# Values estimated by a neural network for possibly hypothetical materials (not simulated directly)

We ran ML-DFT-r2SCAN on the interface between CoTa and amorphous HfO2 (remark: a learned potential made the glass; this method failed a lab check) and found that its effective work function is 3.86 eV.
When largely disordered SrSc on amorphous HfO2 is calculated with ML-DFT-r2SCAN (remark: a learned potential made the glass; this method failed a lab check), the effective work function is 3.28 eV.
When the interface between Ti3Mo and amorphous HfO2 is calculated with ML-DFT-r2SCAN (remark: a learned potential made the glass; this method failed a lab check), the effective work function is 3.59 eV.
When crystalline Hf3TcC4 on amorphous HfO2 is calculated with ML-DFT-r2SCAN (remark: a learned potential made the glass; this method failed a lab check), the effective work function is 4.15 eV.
When the interface between Be3Tl and amorphous HfO2 is calculated with ML-DFT-r2SCAN (remark: a learned potential made the glass; this method failed a lab check), the effective work function is 3.47 eV.
We ran ML-DFT-r2SCAN on the interface between TiSi and amorphous HfO2, with 4.5 O/nm² at the interface (remark: a learned potential made the glass; this method failed a lab check) and found that its effective work function is 3.95 eV.
When the interface between Lu3Ni and amorphous SiO2 is calculated with ML-DFT-r2SCAN (remark: a learned potential made the glass; this method failed a lab check), the effective work function is 3.27 eV.
We ran ML-DFT-r2SCAN on MoNb on amorphous HfSiO4 (remark: a learned potential made the glass; this method failed a lab check) and found that its effective work function is 4.08 eV.
We ran ML-DFT-r2SCAN on the interface between crystalline MoWC2 and amorphous SiO2 (remark: a learned potential made the glass; this method failed a lab check) and found that its effective work function is 4.22 eV.
We ran ML-DFT-r2SCAN on the interface between Al3Ba and amorphous Al2O3 (remark: a learned potential made the glass; this method failed a lab check) and found that its effective work function is 3.32 eV.
We ran ML-DFT-r2SCAN on the interface between Zr3Au and amorphous ZrO2 (remark: a learned potential made the glass; this method failed a lab check) and found that its effective work function is 3.72 eV.
When CaSr on amorphous ZrO2 is calculated with ML-DFT-r2SCAN (remark: a learned potential made the glass; this method failed a lab check), the effective work function is 3.50 eV.
We ran ML-DFT-r2SCAN on the interface between Pd and amorphous HfO2 (remark: a learned potential made the glass; this method failed a lab check) and found that its effective work function is 4.96 eV.
We ran ML-DFT-r2SCAN on the interface between crystalline AuMo and amorphous HfO2, with 2 O/nm² at the interface (remark: a learned potential made the glass; this method failed a lab check) and found that its effective work function is 4.73 eV.
We ran ML-DFT-r2SCAN on the interface between crystalline Nb3W and amorphous ZrO2 (remark: a learned potential made the glass; this method failed a lab check) and found that its effective work function is 3.72 eV.
When Ag3Zr on amorphous SiO2 is calculated with ML-DFT-r2SCAN (remark: a learned potential made the glass; this method failed a lab check), the effective work function is 3.89 eV.